Formula  Space group  Functional  Result
Rb3Na3CeTh2Br18  P21  ML-r2SCAN+rVV10  effective mass of holes 7.8 m0
Cr2GaKO8  C2/m, no. 12  ML-DFT-r2SCAN  effective mass of holes 2.71 m0
RbK2YV2O8  P-3m1  ML-DFT-r2SCAN  effective mass of holes 3.7 m0
Li8TiIn2S8  P-6m2  ML-DFT-r2SCAN  effective mass of holes 2.04 m0
BeHf4O11Rb4  I41md, no. 109  ML-DFT-r2SCAN  effective mass of holes 2.53 m0
Mg7AlZn8AsSe15  P-1  ML-r2SCAN+rVV10  effective mass of holes 1.07 m0
Br8K6Yb  Fm-3m, no. 225  ML-r2SCAN+rVV10  effective mass of holes 48 m0
Br2CaO  Cm, no. 8  ML-DFT-r2SCAN  effective mass of holes 1.56 m0
KPSn  P63mc, no. 186  ML-r2SCAN+rVV10  effective mass of holes 0.47 m0
O5RuSr2  Pnma, no. 62  ML-r2SCAN, without spin-orbit coupling, averaged at 300 K, over all directions  average effective mass of holes 6.5 m0
AgCrF4  P2/m, no. 10  ML-r2SCAN+U+rVV10  effective mass of holes 4.2 m0
Cl6Fr2MnPb  C2/m, no. 12  ML-r2SCAN+U+rVV10  effective mass of holes 1.30 m0
C3Gd2N6  R32, no. 155  ML-DFT-r2SCAN  effective mass of holes 2.54 m0
BaCaAgBi  F-43m  ML-r2SCAN+rVV10  effective mass of holes 0.181 m0
SeS2F2  Cc  ML-r2SCAN+rVV10  effective mass of holes 2.14 m0
AuLa3O6  P-1, no. 2  ML-DFT-r2SCAN  effective mass of holes 2.56 m0
Na5In4I9  I4/mmm  ML-r2SCAN+rVV10  effective mass of holes 0.39 m0
Ca3Cr3N16P4  P-1, no. 2  ML-r2SCAN+U  effective mass of holes 3.8 m0
VNb(PO4)2(PoO4)  P3m1  ML-DFT-r2SCAN  effective mass of holes 2.82 m0
B8Br3FH4  Pm-3n, no. 223  ML-r2SCAN+rVV10  effective mass of holes 4.3 m0
CrMn15O32  C2/m, no. 12  ML-r2SCAN+U  effective mass of holes 10.8 m0
Bi2AlSbSe6  C2/c  ML-r2SCAN+rVV10  effective mass of holes 0.99 m0
Ge9Rb2S19Zn7  P-4m2, no. 115  ML-DFT-r2SCAN  effective mass of holes 1.26 m0
Ba3AlO3NH2  Cmce  ML-r2SCAN+rVV10  effective mass of holes 3.08 m0